Estimated by a model fitted to DFT

At the ML-estimated r²SCAN+rVV10 level, the cubic CdSe (111)A/tetragonal FeGa3 (111) interface shows an ideal work of separation of 1.19 J m⁻².

At the ML-estimated r²SCAN+rVV10 level, Cr (110) deposited on GaN (11−20) (wurtzite type) (remark: this method failed its lab check) shows an ideal work of separation of 2.93 J m⁻².

At the ML-estimated r²SCAN+rVV10 level, the tetragonal InGaSb2 (100) [zincblende (110)]/cubic C (100) interface shows an ideal work of separation of 3.47 J m⁻².

At the ML-estimated r²SCAN+rVV10 level, the hexagonal Nb2AlC (10-10)/hexagonal Zr (10-10) interface shows an ideal work of separation of 3.1 J m⁻².

At the ML-estimated r²SCAN+rVV10 level, the orthorhombic BaTiO3 (100)/trigonal BaSb2O6 (11-20) interface shows an ideal work of separation of 1.1 J m⁻².

According to ML-estimated r²SCAN+rVV10, the tetragonal MgSiAs2 (101)/cubic CsF (110) interface has an ideal work of separation of 0.86 J m⁻².

According to ML-estimated r²SCAN+rVV10, the cubic Y2O3 (110)/orthorhombic GdGaO3 (100) interface has an ideal work of separation of 1.92 J m⁻².

According to ML-estimated r²SCAN+rVV10, the hexagonal CdBr2 (0001) [4H polytype]/tetragonal CuInSe2 (101) interface has an ideal work of separation of 0.17 J m⁻².

According to ML-estimated r²SCAN+rVV10, the tetragonal Mo3B2 (110)/hexagonal NbB2 (10-11) interface has an ideal work of separation of 5.37 J m⁻².

At the ML-estimated r²SCAN+rVV10 level, the tetragonal BaNb7O9 (001)/orthorhombic CrB (111) interface shows an ideal work of separation of 1.79 J m⁻².

According to ML-estimated r²SCAN+rVV10, the trigonal PbSb2O6 (11-20)/orthorhombic PbO (100) interface has an ideal work of separation of 0.46 J m⁻².

According to ML-estimated r²SCAN+rVV10, I-42d MgSiAs2(101) on Im-3 IrAs3(100) has an ideal work of separation of 1.26 J m⁻².

According to ML-estimated r²SCAN+rVV10, the rhombohedral Ba2BiSbO6 (10-14)/orthorhombic LaLuO3 (001) interface has an ideal work of separation of 2.41 J m⁻².

At the ML-estimated r²SCAN+rVV10 level, the hexagonal Nb5N6 (0001)/hexagonal LiNbO2 (0001) interface (remark: this method failed a lab check: work of separation) shows an ideal work of separation of 3.05 J m⁻².

At the ML-estimated r²SCAN+rVV10 level, the cubic MgSe2 (100)/orthorhombic InBr (010) interface shows an ideal work of separation of 0.36 J m⁻².

According to ML-estimated r²SCAN+rVV10, Ta (110) deposited on Si2N2O (010) (sinoite type) (remark: this method failed its lab check) has an ideal work of separation of 2.91 J m⁻².